Predictions of a model fitted to DFT for real and hypothetical materials (not simulated directly):

With ML-r2SCAN + spin-orbit coupling, we obtain for C8H18As2Cl in P-1 a conduction-band spin-splitting coefficient α of 0.0000 eV Å.
With ML-r2SCAN + spin-orbit coupling, we obtain for ZrSnF6 in P2/c a conduction-band spin-splitting coefficient α of 0.0000 eV Å.